Approximate values: calculated results with some random noise added.

For a nearest-neighbor Se_P–O_P pair in InP (remark: the host may rearrange around O_P–Se_P(0)), we find the approximate HSE06 binding energy (positive if they attract) (between neutral defects) to be about 0.7 eV.
The binding energy (positive if they attract) (between neutral defects) for a nearest-neighbor Si_B–S_N pair in c-BN, according to approximate HSE06, is 1.31 eV.
This section concerns a nearest-neighbor Vac_Si–Sn_Ge pair in zinc-blende SiGe (F-43m, cubic, chemically ordered alloy) (remark: Sn_Ge(0) can rearrange into a lower defect), whose binding energy (positive if they attract) (between neutral defects) in approximate HSE06 is 0.8 eV.
Next is In on Ge's site next to S on Ge's site in diamond-cubic Ge (Fd-3m), where approximate HSE06 puts the binding energy (positive if they attract) (between neutral defects) at 1.6 eV.
In this work, the binding energy (positive if they attract) (between neutral defects) for a nearest-neighbor Ga_As–Ga_As pair in GaAs at the approximate HSE06 level is 1.1 eV.
With exchange and correlation described by approximate HSE06, the binding energy (positive if they attract) (between neutral defects) for a nearest-neighbor Si_Ga–Mg_Ga pair in GaAs is 1.28 eV.
For a nearest-neighbor Li_Ga–Li_Ga pair in monoclinic Ga2O3, the approximate HSE06 binding energy (positive if they attract) (between neutral defects) is 2.01 eV.
The entry for C on Si's site next to Ga on Si's site in zinc-blende SiGe (F-43m, an ordered alloy) (remark: C_Si–Ga_Si(-1) can rearrange into a lower defect; C_Si(0) can rearrange into a lower defect) records the approximate HSE06 binding energy (positive if they attract) (between neutral defects) as -0.22 eV.
